tetragonal WSi2 (001) on an orthorhombic ScAlN2 (110) [wurtzite (10-10)] substrate / ML-r2SCAN+rVV10 with HSE06 band edges (remark: this method failed a lab check) / Schottky barrier to the conduction band 1.41 eV
orthorhombic Cu3Sn (001) on a hexagonal GaN (11-20) substrate / ML-r2SCAN+rVV10 with HSE06 band edges (remark: this method failed a lab check) / Schottky barrier to the conduction band 1.20 eV
cubic Ni3Ge (111) on a rocksaline MgMoN2 (10-14) substrate / ML-r2SCAN+rVV10 with HSE06 band edges (remark: this method failed a lab check) / Schottky barrier to the conduction band 1.24 eV
P42/mnm IrO2(100) on P63/mmc TlInS2(0001) / ML-r2SCAN+rVV10 with HSE06 band edges (remark: this method failed a lab check) / Schottky barrier to the conduction band 0.49 eV
cubic BaNbO3 (111) on an aragonite-type LaBO3 (100) substrate / ML-r2SCAN+rVV10 with HSE06 band edges (remark: this method failed a lab check) / Schottky barrier to the conduction band 2.04 eV
bcc V (100) on a paraelectric BaAl2O4 (0001) substrate / ML-r2SCAN+rVV10 with HSE06 band edges (remark: this method failed a lab check) / Schottky barrier to the conduction band 0.98 eV
fcc Pb (110) on a cubic Rb2Te (111) substrate / ML-r2SCAN+rVV10 with HSE06 band edges (remark: this method failed a lab check) / Schottky barrier to the conduction band 0.89 eV
fcc Cu (110) on a rhombohedral RbLuO2 (10-14) substrate / ML-r2SCAN+rVV10 with HSE06 band edges (remark: this method failed a lab check) / Schottky barrier to the conduction band 1.84 eV